Machine-learning estimates, not calculations

[ML-predicted r2SCAN+rVV10] Im-3m Mo(111) on P63/mmc Co(0001): W_sep = 4.14 J/m²
[ML-predicted r2SCAN+rVV10] ZrTe (11-20)/MgAg (100) junction: W_sep = 1.39 J/m²
[ML-predicted r2SCAN+rVV10] NbIr₃ (110)/NdSF (001) junction (remark: this method failed a lab check: work of separation): W_sep = 2.2 J/m²
[ML-predicted r2SCAN+rVV10] Pmn21 TaIrTe4(001) on P-3m1 PtSe2(0001): W_sep = 0.34 J/m²
[ML-predicted r2SCAN+rVV10] TiW (100) [bcc (100)]/CuAu (101) junction: W_sep = 3.46 J/m²
[ML-predicted r2SCAN+rVV10] cubic C (110)/RbN₃ (001) junction: W_sep = 1.28 J/m²
[ML-predicted r2SCAN+rVV10] IrSi (101)/Cu₂CdSiSe₄ (010) junction (remark: this method failed a lab check: work of separation): W_sep = 1.1 J/m²
[ML-predicted r2SCAN+rVV10] Ir₃Si (110)/AlGaAs₂ (100) [zincblende (110)] junction (remark: this method failed a lab check: work of separation): W_sep = 3.7 J/m²
[ML-predicted r2SCAN+rVV10] V₂AlC (0001)/ScAl₃ (100) junction: W_sep = 4.25 J/m²
[ML-predicted r2SCAN+rVV10] BaMoO₃ (110)/ZnGa₂O₄ (110) junction (remark: this method failed a lab check: work of separation): W_sep = 2.74 J/m²
[ML-predicted r2SCAN+rVV10] hexagonal NbN (10-11)/KF (100) junction (remark: this method failed a lab check: work of separation): W_sep = 0.83 J/m²
[ML-predicted r2SCAN+rVV10] YCu₅ (10-10)/SrCO₃ (100) junction (remark: this method failed a lab check: work of separation): W_sep = 1.05 J/m²
[ML-predicted r2SCAN+rVV10] Zr₅Te₄ (110)/AgScSe₂ (10-12) junction (remark: this method failed a lab check: work of separation): W_sep = 0.81 J/m²
[ML-predicted r2SCAN+rVV10] SrGa₄ (103)/Sr₄P₂O (110) junction (remark: this method failed a lab check: work of separation): W_sep = 0.86 J/m²
[ML-predicted r2SCAN+rVV10] Cd (0001)–W-terminated W₂B (001) interface (remark: this method has passed no lab check, and failed one on pairs that react): W_sep = 2.62 J/m²
[ML-predicted r2SCAN+rVV10] MgAu (111)/OsAl₂ (001) junction (remark: this method failed a lab check: work of separation): W_sep = 2.51 J/m²
[ML-predicted r2SCAN+rVV10] HoRh (110)/Co₂Si (100) junction: W_sep = 3.8 J/m²
[ML-predicted r2SCAN+rVV10] Mo(110) on NiSi(011) (MnP structure) (remark: this method has passed no lab check, and failed one on pairs that react): W_sep = 4.01 J/m²
[ML-predicted r2SCAN+rVV10] FeRh (110)/cubic C (110) junction (remark: this method failed a lab check: work of separation): W_sep = 4.23 J/m²
[ML-predicted r2SCAN+rVV10] TiIr₃ (100)/Cu₃Au (111) junction: W_sep = 3.99 J/m²
[ML-predicted r2SCAN+rVV10] MgPd (100)/Bi₄Te₃ (01-15) junction (remark: this method failed a lab check: work of separation): W_sep = 1.93 J/m²
[ML-predicted r2SCAN+rVV10] PtCoO₂ (01-12)/NiAl (110) junction: W_sep = 2.71 J/m²
[ML-predicted r2SCAN+rVV10] Fm-3m Co2MnGe(111) on P63/mmc WSe2(0001) (remark: this method failed a lab check: work of separation): W_sep = 1.15 J/m²
[ML-predicted r2SCAN+rVV10] ErAs (100)/TiRu (100) junction: W_sep = 2.83 J/m²